| formula | symmetry | case | method | remark | result |
|---|---|---|---|---|---|
| ordered MoSe0.5S1.5 | Pm | F_Se defect | ML-r2SCAN+rVV10 with HSE06 band edges | further charges may be stable | donor level (+1/0) above E_v 0.62 eV |
| RuGe(100) [P213] covered by Ca3VN3(100) [Cmcm] | - | - | ML-r2SCAN+rVV10 with HSE06 band edges | - | VBO (Ca3VN3 − RuGe) -0.47 eV |
| V2MoO6F3 | Cm | - | ML-r2SCAN+rVV10 | - | shear modulus 47.1 GPa |
| Ti2CrPd | P-4n2 | (001) surface | ML-DFT (r2SCAN) | - | WF 3.97 eV |
| R3m RbIO3(11-20) on Fd-3m C(100) | - | - | ML-r2SCAN+rVV10 with HSE06 band edges | - | VBO (RbIO3 − C) -0.49 eV |
| GaHfF7 | P21/c | - | ML-DD-RSH-CAM with spin-orbit coupling | - | estimated E_gap 11.26 eV |
| Ba9Y6U3SiO29 | C2/c | Ba vacancy | ML-r2SCAN with HSE06 band edges | further charges may be stable | acceptor level (0/−1) above E_v 0.74 eV |
| La3Zn8Co8Rh3 | P-4m2 | - | ML-DFT (r2SCAN) | - | free-carrier plasma frequency 2.65 eV |